Output of a DFT surrogate for possibly hypothetical materials (not first-principles results)

[ML-DFT (r2SCAN)] In3Ru gate electrode on amorphous HfO2, interfacial oxygen 4.5 nm⁻² (remark: a learned potential made the glass; this method failed a lab check): effective work function = 4.63 eV
[ML-DFT (r2SCAN)] amorphous Sr56Te39Mg5 oxide (remark: a learned potential made the glass): formation energy = -2.34 eV/atom
[ML-r2SCAN+rVV10] Si0.63Y0.37O0.73N0.73 glass (remark: a learned potential made the glass): formation energy = -2.33 eV/atom
[ML-DFT (r2SCAN)] Pa3VSb5 (Pmma): plasma frequency = 2.21 eV
[ML-DFT (r2SCAN)] La3RhIn (C2/m): predicted band gap = 0.00 eV
[ML-r2SCAN+rVV10] ZnHg2S3 (#1): formation energy = -0.44 eV per atom
[ML-DFT (r2SCAN)] Ta2GeAs (P-6): predicted band gap = 0.00 eV
[ML-r2SCAN+rVV10] Ta2O5-TiO2-Bi2O3 glass (molar ratio 40.2:48.5:11.4) (remark: a learned potential made the glass): density = 6.91 g/cm³